Machine-learning estimates, not calculations

{"compound": "V3Sn(100) [Pm-3n] deposited on niobium diantimonide (001) [C2/m]", "method": "ML-estimated r2SCAN+rVV10", "interface separation energy [J m-2]": 3.3}
{"compound": "Co2FeAl(110) [Fm-3m] deposited on Cu3Al(100) [Pmmn]", "method": "ML-estimated r2SCAN+rVV10", "interface separation energy [J m-2]": 3.6}
{"compound": "LiPd(0001) [P-6m2] deposited on calcium(111) [Fm-3m]", "method": "ML-estimated r2SCAN+rVV10", "interface separation energy [J m-2]": 2.8}
{"compound": "Immm Nb3B4(001) on Fm-3m Mg2Sn(110)", "method": "ML-estimated r2SCAN+rVV10", "remark": "this method failed a lab check: work of separation", "interface separation energy [J m-2]": 2.4}
{"compound": "TiNb3O6(10-11) [R-3] deposited on copper gallium diselenide (110) [I-42d]", "method": "ML-estimated r2SCAN+rVV10", "interface separation energy [J m-2]": 0.9}
{"compound": "sodium fluoride (001) (rock salt type)/lithium(110) interface", "method": "ML-estimated r2SCAN+rVV10", "remark": "this method failed a lab check: a work of adhesion's change between two substrates", "work of interfacial separation per unit area [J m-2]": 0.5}
{"compound": "hafnium monosilicide (001) [Pnma] deposited on Rb2Se3(110) [Cmc21]", "method": "ML-estimated r2SCAN+rVV10", "remark": "this method failed a lab check: work of separation", "interface separation energy [J m-2]": 1.3}
{"compound": "R-3m Sr3V2O8(0001) on P4/nmm LaOCl(001)", "method": "ML-estimated r2SCAN+rVV10", "interface separation energy [J m-2]": 0.3}
{"compound": "Ti6O(0001) [P-31c] deposited on CoPt(101) [P4/mmm]", "method": "ML-estimated r2SCAN+rVV10", "interface separation energy [J m-2]": 5.3}
{"compound": "P213 RuSi(110) on I-42m Cu2ZnSiTe4(110)", "method": "ML-estimated r2SCAN+rVV10", "interface separation energy [J m-2]": 1.6}
{"compound": "lanthanum tristannide (110) [Pm-3m] deposited on indium(I) iodide (010) [Cmcm]", "method": "ML-estimated r2SCAN+rVV10", "remark": "this method failed a lab check: work of separation", "interface separation energy [J m-2]": 0.6}
{"compound": "trititanium aluminide (0001) [P63/mmc] deposited on copper diselenide (010) [Pnnm]", "method": "ML-estimated r2SCAN+rVV10", "interface separation energy [J m-2]": 3.2}